Estimates, from a fitted model

Columns: ML-estimated formation enthalpy [eV per atom]; ML-estimated highest phonon frequency [wavenumbers]; ML-estimated shear modulus [gigapascals]; ML-estimated atomic volume [Å³]; ML-estimated thermal conductivity [W/(cm K)]
In₀.₀₈Mn₃N₁.₈₇, -0.42 631 88 10.58 0.12
Ag3MoAs3, -0.04 281 26.1 19.03 0.032
Ge0.9025Cl0.0475Se, -0.29 255 16.5 24.3 0.012
AuPt, 0.03 150 51 15.83 1.2
La0.12Nd1.88Se3, -2.16 208 33.2 26.0 0.010
RbReS₄ [I4₁/a], -0.68 513 7.3 27.5 0.016
Eu2CrSe5 [C2/m], -1.46 244 25.1 23.8 0.012
MgC₀.₇₅Si₀.₂₅O₃, -2.49 1526 66 9.62 0.045
HfMgO3, -3.55 715 100 11.13 0.072
Mn₅Si₂As₂O₁₄, -2.22 993 48.2 11.85 0.027
cesium dibromoiodide, -1.17 189 4.81 39.3 0.0041
Sr₆N₄S₂, -1.22 886 28.0 22.9 0.021
La₃FeTe₂O₁₂, -2.54 754 58 13.37 0.026
RbTmV₄O₁₂ [P2₁/c], -2.66 1017 26.0 14.98 0.021
Ba₄Al₆SO₁₆, -3.25 1075 36.8 16.21 0.025
Ba₃Mo₂O₇, -2.70 662 64 14.61 0.10
Ni6S11, -0.42 481 59 15.24 0.061
Al3Ru2, -0.72 391 108 13.65 0.59
cadmium nitride, 0.25 470 41.5 15.48 0.065
O₃Ni₅, -0.80 498 65 9.75 0.26
AlBrO, -2.54 847 27.1 18.42 0.056
Au2Se3, 0.00 228 13.6 23.5 0.013
NI₃, 0.35 793 5.3 36.8 0.011
LuSe₃Rh [Pnma], -1.19 229 39.4 20.5 0.020